Surrogate-model predictions

estimated HSE06 gives the N_O-P_Al complex in θ-Al2O3 a binding energy for E_F pinned at the valence band's top of -1.87 eV.